Estimates for ideal, clean interfaces

ZrRu(111) on top of lithium nitride (101̄0) was studied in ML-predicted r²SCAN+rVV10 (remark: this method failed a lab check: work of separation), where its work of separation equals 2.31 J/m².

I-42d AgAlSe2(110) on F-43m YPtSb(110) was studied in ML-predicted r²SCAN+rVV10, where its work of separation equals 1.13 J/m².

bcc tungsten(110) on top of zinc tungstate (010) was studied in ML-predicted r²SCAN+rVV10 (remark: this method failed a lab check: work of separation), where its work of separation equals 1.68 J/m².

I4/mmm ZrH2(112) on Cmc21 Sr2Nb2O7(010) was studied in ML-predicted r²SCAN+rVV10 (remark: this method failed a lab check: work of separation), where its work of separation equals 1.54 J/m².

copper(001) on a S-terminated 211 MAX-type Ti₂SC(0001) substrate was studied in ML-predicted r²SCAN+rVV10 (remark: this method has passed no lab check, and failed one on pairs that react), where its work of separation equals 2.07 J/m².

LaCu₂(101̄1) on top of copper germanide (001) was studied in ML-predicted r²SCAN+rVV10, where its work of separation equals 2.49 J/m².

magnesium ditelluride (100) on top of red lead (100) was studied in ML-predicted r²SCAN+rVV10, where its work of separation equals 0.74 J/m².

Zr₂Ni(101) on top of radium(100) was studied in ML-predicted r²SCAN+rVV10, where its work of separation equals 1.25 J/m².